Every entry in this file is a machine-learned estimate of what the listed functional would return, not a calculated or measured result. Some random noise has been added.

If you need the relaxed work of adhesion for the Pt (111)/GeO2 (110) (rutile type) boundary decorated with H at a dose of 9.8e14 cm^-2 (remark: not checked against measurements), ML-predicted r²SCAN gives about 0.1 J m-2.
Within the ML-predicted r²SCAN approximation, the impurity-modified work of separation for the RuAl (110)/In2O3 (110) (bixbyite type) interface after the addition of an amount of Cr equivalent to 0.67 ML (remark: not checked against measurements) takes the value 3.04 J m-2.
In the case of the W (110)-on-ζ-Fe2N-type V2C (111) interface carrying 9.0e14 atoms/cm² of O (remark: this method has passed no lab check, and failed one on pairs that react), the interfacial work of separation (both surfaces relaxed, impurity retained by the one that binds it more strongly) from ML-predicted r2SCAN+rVV10 is about 2.4 J m-2.
The relaxed work of separation (impurity left on the energetically preferred surface) for Si3N4 (0001) (α-silicon nitride type) coated with Rh (111), with 1.3e15 Ti atoms per square centimetre at the boundary (remark: not checked against measurements), according to ML-predicted r²SCAN, is about 3.14 J m-2.
With exchange and correlation described by ML-predicted r2SCAN+rVV10, the relaxed work of adhesion for Ir (111) on ruthenium diboride-type OsB2 (110) with Cr at an areal density of 10.4 nm^-2 trapped beneath the film (remark: this method has passed no lab check, and failed one on pairs that react) is 4.99 J m-2.
The work of separation that ML-predicted r2SCAN+rVV10 assigns to NiAl (110) bonded to β-YF3-type YF3 (010) with an amount of B equivalent to 1/2 ML in between (remark: this method failed a lab check: a work of adhesion's change between two substrates) is about 0.24 J m-2.
Within ML-predicted r²SCAN, the relaxed work of separation (impurity left on the energetically preferred surface) for Pd (001) on Sr-terminated orthorhombic perovskite-type SrSnO3 (010) with 1.2e15 atoms/cm² of F trapped beneath the film (remark: not checked against measurements) comes to about 1.5 J m-2.
As for an interface holding N at 12.4 atoms per nm² between Pt (111) and fluorite-type CaF2 (111) (remark: this method failed a lab check: a work of adhesion's change between two substrates), the relaxed work of separation (impurity left on the energetically preferred surface) with ML-predicted r2SCAN+rVV10 comes out at 0.33 J m-2.
We report the ML-predicted r²SCAN relaxed work of separation for Fe (110) on CuAl2-type Ni2B (101) with an amount of H equivalent to 1/4 ML trapped beneath the film (remark: not checked against measurements) as 3.7 J m-2.
The relaxed separation energy per unit area for W (110) in contact with S-terminated 211 MAX-type Ti2SC (0001) across an interface containing 1.4e15 atoms/cm² of F (remark: not checked against measurements), according to ML-predicted r²SCAN, is 0.1 J m-2.
For Pb (001) in contact with molybdenum disilicide-type WSi2 (110) across an interface containing F impurities at 9.2e14 cm⁻² (remark: not checked against measurements), we find the ML-predicted r²SCAN relaxed separation work to be about 0.6 J m-2.
